Estimated by a model fitted to DFT

* Pd₄S (001) deposited on Hf₂Ge (101): ML-r²SCAN+rVV10 ideal work of separation 4.67 J/m²
* WC (101̄0) deposited on SiGe (110): ML-r²SCAN+rVV10 (remark: this method failed a lab check: work of separation) ideal work of separation 2.89 J/m²
* AuSn (0001) deposited on Sr₃As₄ (010): ML-r²SCAN+rVV10 (remark: this method failed a lab check: work of separation) ideal work of separation 1.29 J/m²
* Sc₅Ge₃ (101̄1) deposited on Ti₆Ge₅ (011): ML-r²SCAN+rVV10 ideal work of separation 3.21 J/m²
* P-3m1 SrZn2As2(0001) on P-3m1 HfS2(0001): ML-r²SCAN+rVV10 ideal work of separation 0.35 J/m²
* Fm-3m Pt(111) on Pm-3m BaMoO3(100): ML-r²SCAN+rVV10 ideal work of separation 2.11 J/m²
* α-W (111) deposited on RbTmS₂ (101̄4): ML-r²SCAN+rVV10 (remark: this method failed a lab check: work of separation) ideal work of separation 1.74 J/m²
* HfMo₂ (110) deposited on Sc₃InN (100): ML-r²SCAN+rVV10 ideal work of separation 3.02 J/m²
* Ba₂PbO₄ (001) deposited on FeSi (100): ML-r²SCAN+rVV10 ideal work of separation 2.41 J/m²
* Pt₂Ge₃ (201) deposited on NbB₂ (112̄0): ML-r²SCAN+rVV10 ideal work of separation 2.79 J/m²
* NiS (112̄0) deposited on Ba₂SnO₄ (001): ML-r²SCAN+rVV10 (remark: this method failed a lab check: work of separation) ideal work of separation 0.57 J/m²
* NbFeSb (110) deposited on cubic CuI (100): ML-r²SCAN+rVV10 ideal work of separation 0.89 J/m²